{"compound": "ML PbI2 on a Ta(111) electrode", "method": "ML-r²SCAN+rVV10 with HSE06 band edges", "remark": "this method failed a lab check", "n-type SBH [eV]": -0.1}
{"compound": "ML MoSSe (Se side down) on a Mo(110) electrode", "method": "ML-r²SCAN+rVV10 with HSE06 band edges", "remark": "this method failed a lab check", "n-type SBH [eV]": 0.9}
{"compound": "ML MoTe2 on a ZrN(100) electrode", "method": "ML-r²SCAN+rVV10 with HSE06 band edges", "remark": "this method failed a lab check", "n-type SBH [eV]": 0.4}
{"compound": "monolayer GaTe on TiN(100)", "method": "ML-r²SCAN+rVV10 with HSE06 band edges", "remark": "this method failed a lab check", "n-type SBH [eV]": 0.2}
{"compound": "monolayer WSe2 on Cu(110)", "method": "ML-r²SCAN+rVV10 with HSE06 band edges", "remark": "this method failed a lab check", "n-type SBH [eV]": 0.6}
{"compound": "ML ZrSe2 on a CuZn(110) electrode", "method": "ML-r²SCAN+rVV10 with HSE06 band edges", "remark": "this method failed a lab check", "n-type SBH [eV]": 0.2}
{"compound": "ML PdS2 on a Rh(111) electrode", "method": "ML-r²SCAN+rVV10 with HSE06 band edges", "remark": "this method failed a lab check", "n-type SBH [eV]": 0.8}
{"compound": "ML MoSSe (S side down) on an In(001) electrode", "method": "ML-r²SCAN+rVV10 with HSE06 band edges", "remark": "this method failed a lab check", "n-type SBH [eV]": 0.3}
{"compound": "ML BiOCl on a PdTe2 electrode", "method": "ML-r²SCAN+rVV10 with HSE06 band edges", "remark": "this method failed a lab check", "n-type SBH [eV]": 0.1}
{"compound": "monolayer MoSSe (Se side down) on Rh(111)", "method": "ML-r²SCAN+rVV10 with HSE06 band edges", "remark": "this method failed a lab check", "n-type SBH [eV]": 1.1}
{"compound": "monolayer WSSe (S side down) on Ir(110)", "method": "ML-r²SCAN+rVV10 with HSE06 band edges", "remark": "this method failed a lab check", "n-type SBH [eV]": 0.8}
{"compound": "monolayer SnSe on Al(100)", "method": "ML-r²SCAN+rVV10 with HSE06 band edges", "remark": "this method failed a lab check", "n-type SBH [eV]": 0.7}
{"compound": "ML α-In2Se3 (octahedral In down) on an Al(100) electrode", "method": "ML-r²SCAN+rVV10 with HSE06 band edges", "remark": "this method failed a lab check", "n-type SBH [eV]": 0.0}
{"compound": "monolayer WSSe (Se side down) on NiSi2(111)", "method": "ML-r²SCAN+rVV10 with HSE06 band edges", "remark": "this method failed a lab check", "n-type SBH [eV]": 1.1}
{"compound": "monolayer MoSSe (S side down) on Ru(11-20)", "method": "ML-r²SCAN+rVV10 with HSE06 band edges", "remark": "this method failed a lab check", "n-type SBH [eV]": 0.8}
{"compound": "monolayer WSi2N4 on TaC(100)", "method": "ML-r²SCAN+rVV10 with HSE06 band edges", "remark": "this method failed a lab check", "n-type SBH [eV]": 0.4}